ML-r2SCAN+rVV10 with HSE06 band edges gives Hg vacancy in HgCdS2 [P3m1] (in the growth that favours it most) (remark: further charges may be stable) a formation energy (E<sub>F</sub> = E<sub>g</sub>/2) of 1.83 eV.

ML-r2SCAN with HSE06 band edges predicts that I on O's site in B2O3 [Cmc21] (in the growth that favours it most) (remark: further charges may be stable) has a formation energy (E<sub>F</sub> = E<sub>g</sub>/2) of 5.66 eV.

an ML model of the study of a defect (r2SCAN, against HSE06's band edges) gives a Pb substitutional on Hf in Hf<sub>2</sub>(CN<sub>2</sub>)N<sub>2</sub> [No. 164] (remark: further charges may be stable) a formation energy of the defect with the Fermi level at mid-gap, under growth conditions that favour it of 2.73 eV.

an ML model of the study of a defect (r2SCAN, against HSE06's band edges) predicts that an O monovacancy in Y<sub>3</sub>RuO<sub>6</sub> [No. 173] (remark: further charges may be stable) has a formation energy of the defect with the Fermi level at mid-gap, under growth conditions that favour it of 2.22 eV.

ML-r2SCAN+rVV10 with HSE06 band edges gives F on S's site in HgCd2Se2S [Cmc21] (in the growth that favours it most) (remark: further charges may be stable) a formation energy (E<sub>F</sub> = E<sub>g</sub>/2) of 0.63 eV.

ML-r2SCAN with HSE06 band edges gives O vacancy in ZrSnO4 [I41/a] (in the growth that favours it most) (remark: further charges may be stable) a formation energy (E<sub>F</sub> = E<sub>g</sub>/2) of 0.49 eV.

ML-r2SCAN with HSE06 band edges gives a P-on-Sr antisite in Sr<sub>2</sub>CaP<sub>2</sub> [No. 36] (at the defect's most favorable μ limit) (remark: further charges may be stable) a formation energy (E<sub>F</sub> = E<sub>g</sub>/2) of 2.60 eV.

ML-r2SCAN+rVV10 with HSE06 band edges gives a Cr substitutional on Cd in Cu<sub>2</sub>CdGeTeSe<sub>3</sub> [No. 8] (at the defect's most favorable μ limit) (remark: further charges may be stable) a formation energy (E<sub>F</sub> = E<sub>g</sub>/2) of 1.01 eV.

ML-r2SCAN with HSE06 band edges predicts that a vanadium substitutional on Mg in Cu<sub>2</sub>MgSiSe<sub>2</sub>S<sub>2</sub> [No. 42] (at the defect's most favorable μ limit) (remark: further charges may be stable) has a formation energy (E<sub>F</sub> = E<sub>g</sub>/2) of 1.09 eV.

ML-r2SCAN with HSE06 band edges gives interstitial H in Ba3MgNb2O9 [P-3m1] (in the growth that favours it most) (remark: further charges may be stable) a formation energy (E<sub>F</sub> = E<sub>g</sub>/2) of 0.44 eV.

an ML model of the study of a defect (r2SCAN, against HSE06's band edges) gives a Cu interstitial defect in BiNbO<sub>4</sub> (bismuth orthoniobate) [No. 2] (remark: further charges may be stable) a formation energy of the defect with the Fermi level at mid-gap, under growth conditions that favour it of 1.15 eV.

an ML model of the study of a defect (r2SCAN, against HSE06's band edges) gives an Al substitutional on Ge in Ti<sub>3</sub>GeO<sub>8</sub> [No. 21] (remark: further charges may be stable) a formation energy of the defect with the Fermi level at mid-gap, under growth conditions that favour it of 0.44 eV.

ML-r2SCAN with HSE06 band edges gives a S monovacancy in Cr<sub>2</sub>O<sub>2</sub>S [No. 194] (at the defect's most favorable μ limit) (remark: further charges may be stable) a formation energy (E<sub>F</sub> = E<sub>g</sub>/2) of 1.85 eV.

ML-r2SCAN+rVV10 with HSE06 band edges gives a native In interstitial in ScInS<sub>3</sub> [No. 36] (at the defect's most favorable μ limit) (remark: further charges may be stable) a formation energy (E<sub>F</sub> = E<sub>g</sub>/2) of 1.05 eV.

ML-r2SCAN with HSE06 band edges predicts that a Nb substitutional on Zr in Mg<sub>4</sub>ZrN<sub>4</sub> [No. 2] (at the defect's most favorable μ limit) (remark: further charges may be stable) has a formation energy (E<sub>F</sub> = E<sub>g</sub>/2) of -1.03 eV.

ML-r2SCAN with HSE06 band edges predicts that an I substitutional on S in Cu<sub>2</sub>HgIn<sub>2</sub>S<sub>5</sub> [No. 8] (at the defect's most favorable μ limit) (remark: further charges may be stable) has a formation energy (E<sub>F</sub> = E<sub>g</sub>/2) of 1.13 eV.

ML-r2SCAN with HSE06 band edges gives a H interstitial defect in Li<sub>2</sub>CaSiO<sub>4</sub> (lithium calcium orthosilicate) [No. 121] (at the defect's most favorable μ limit) (remark: further charges may be stable) a formation energy (E<sub>F</sub> = E<sub>g</sub>/2) of 1.99 eV.

ML-r2SCAN with HSE06 band edges gives a N substitutional on O in Y<sub>2</sub>O<sub>3</sub> (yttrium(III) oxide) [No. 12] (at the defect's most favorable μ limit) (remark: further charges may be stable) a formation energy (E<sub>F</sub> = E<sub>g</sub>/2) of 1.10 eV.

ML-r2SCAN+rVV10 with HSE06 band edges predicts that a Cd monovacancy in Cd<sub>2</sub>MgTe<sub>2</sub>Se [No. 36] (at the defect's most favorable μ limit) (remark: further charges may be stable) has a formation energy (E<sub>F</sub> = E<sub>g</sub>/2) of 1.48 eV.

ML-r2SCAN with HSE06 band edges predicts that Ca vacancy in CaNb2O4 [Pbcm] (in the growth that favours it most) (remark: further charges may be stable) has a formation energy (E<sub>F</sub> = E<sub>g</sub>/2) of -0.34 eV.

ML-r2SCAN+rVV10 with HSE06 band edges predicts that a Cl substitutional on Se in InSbSe [No. 6] (at the defect's most favorable μ limit) (remark: further charges may be stable) has a formation energy (E<sub>F</sub> = E<sub>g</sub>/2) of 0.89 eV.

ML-r2SCAN with HSE06 band edges predicts that a Si substitutional on Al in ordered Ga<sub>0.5</sub>Al<sub>1.5</sub>O<sub>3</sub> [No. 2] (at the defect's most favorable μ limit) (remark: further charges may be stable) has a formation energy (E<sub>F</sub> = E<sub>g</sub>/2) of -0.24 eV.

ML-r2SCAN+rVV10 with HSE06 band edges gives S vacancy in La2ScTiS6 [P21/c] (in the growth that favours it most) (remark: further charges may be stable) a formation energy (E<sub>F</sub> = E<sub>g</sub>/2) of 1.23 eV.

ML-r2SCAN with HSE06 band edges gives Cu on Ta's site in Li3TaO4 [C2/c] (in the growth that favours it most) (remark: further charges may be stable) a formation energy (E<sub>F</sub> = E<sub>g</sub>/2) of 0.97 eV.